formula	symmetry	system	functional	remark	result
Ga0.25Al0.75P/Al0.25Ga0.75As0.375P0.625 interface on Al0.125Ga0.875P(001)	-	-	ML-HSE06+SOC	this method failed a lab check	conduction band offset (Al0.25Ga0.75As0.375P0.625 relative to Al0.75Ga0.25P) 0.31 eV
monoclinic Ag2 O7 P2 (11-1)	C2/m, monoclinic	from the bulk band edges	ML-r2SCAN	-	VBM depth below vacuum 7.56 eV
triclinic Ge1 Ru1 S4 Sn2	P1, triclinic	-	ML-r2SCAN+rVV10	-	r2SCAN-BTE orientationally averaged lattice thermal conductivity at room temperature in the isotopically pure limit 9.7 W m⁻¹ K⁻¹
non-crystalline 91.9SiO2-8.1Ta2O5 (mol%)	-	-	ML-r2SCAN with HSE06's shift	a learned potential made the glass; this method failed a lab check	predicted Tauc band gap 5.73 eV
monoclinic As3 Cs1 O8	C2/c, monoclinic	-	ML-r2SCAN+rVV10	-	formation enthalpy -1.49 eV atom⁻¹
orthorhombic Mo1 Pd1 Te4	Pmc21, orthorhombic	-	ML-vdW-DF-cx	-	predicted energy gap 0.00 eV
largely disordered MoZr on an a-HfO2 substrate, with 2 O/nm² at the interface	-	-	ML-r2SCAN	a learned potential made the glass; this method failed a lab check	effective work function 3.65 eV
TaC–GaN(10-10) interface	-	-	ML-r2SCAN with HSE06 band edges	this method failed a lab check	n-type Schottky barrier height 0.54 eV
Fm-3m LaSb(100) on P63/mmc WS2(0001)	-	-	ML-r2SCAN+rVV10 with HSE06 band edges	this method failed a lab check	n-type Schottky barrier height 0.30 eV
C2H6CdCl2N10	P21/c	-	ML-r2SCAN+rVV10	-	mh* 6.9 m_0
ZnSe0.5625S0.4375/Ge0.28125Si0.71875 interface on Si(110)	-	-	ML-HSE06+SOC	this method failed a lab check	conduction band offset (Si0.71875Ge0.28125 relative to ZnS0.4375Se0.5625) -0.21 eV
orthorhombic Bi1 Cd1 In1 Te1	Cmmm, orthorhombic	V_Cd migration, path: the easiest	ML-r2SCAN+rVV10 on a learned potential's paths	-	diffusion energy barrier 0.72 eV
GaSeBr	Pmn21	(010) surface	ML-r2SCAN+rVV10	-	VBM depth below vacuum 7.07 eV
Hf3Rh5–CdS(0001) interface	-	-	ML-r2SCAN with HSE06 band edges	this method failed a lab check	n-type Schottky barrier height -0.15 eV
cubic Er1 Tl3	Pm-3m, cubic	-	ML-r2SCAN, from the Fermi surface	-	average plasma frequency 6.77 eV
non-crystalline Sb17Ge9Te74	-	-	ML-r2SCAN+rVV10	a learned potential made the glass	volumetric mass density 5.74 g/cc
HfSe2	P-3m1	Nb on Hf's site	ML-HSE06	further charges may be stable	ε(0/−) − Ev 0.88 eV
Sr4P2O(101) [I4/mmm]/RhSi(110) [P213] junction	-	-	ML-r2SCAN+rVV10	this method failed a lab check	interfacial work of separation 1.82 J m-2
triclinic As4 Ca3 Ge3 P2	P1, triclinic	-	ML-HSE06	-	electronic dielectric constant 9.8
RuAl2(101) [Fddd]/K2PtCl6(110) [Fm-3m] junction	-	-	ML-r2SCAN+rVV10	this method failed a lab check	interfacial work of separation 1.04 J m-2
Rb3NbTe2S2	Pnma	(010) surface	ML-r2SCAN+rVV10	-	γ_surf 0.27 J m-2
tetragonal Ag1 Pd5 Sc12 Zn18 (102)	P-42m, tetragonal	-	ML-r2SCAN	-	γ_surf 1.47 J m-2
Cmcm AgCuS(010) on P63/mmc MoTe2(0001), fit 2	-	-	ML-r2SCAN+rVV10	this method failed a lab check	interfacial work of separation 0.31 J m-2
Sn3Te2Se	Immm	-	ML-r2SCAN+rVV10	-	modulus of rigidity (G) 30.8 GPa
monoclinic N1 O5 Ti4 (001)	C2/m, monoclinic	-	ML-r2SCAN	-	r²SCAN adsorption energy of H -0.46 eV
SrCd4As2	R-3m	(10-11) surface	ML-r2SCAN	-	work function φ 3.59 eV
hexagonal Hf2 N2 Se1	P63/mmc, hexagonal	S_N center	ML-HSE06	further charges may be stable	ε(+/0) − Ev 1.43 eV
Cl in Ti at 650 K	-	-	ML-r2SCAN	-	GB segregation free energy -0.38 eV
rhombohedral Ir1 Mg2 Mn1 O6 (0001)	R3, rhombohedral	-	ML-r2SCAN	-	work function φ 4.73 eV
hexagonal Pd3 S6 Sc2	P63/mmc, hexagonal	at T = 300 K	ML-r2SCAN	-	κL (isotopically pure) 2.52 W m⁻¹ K⁻¹
amorphous SiO2/HfO2 with an oxide layer of 50% Ac and 50% P	-	-	ML-r2SCAN	a learned potential made the glass; this method failed a lab check; the HfO2 is largely crystalline	change in threshold voltage -0.501 V
CaWO4(001) [I41/a]/TiO2(110) [P42/mnm] junction	-	-	ML-r2SCAN+rVV10	this method failed a lab check	interfacial work of separation 0.70 J m-2